ML-DFT (r2SCAN) gives RbLiLu2F8 in P-6m2 a hole mass of 12.6 m_e.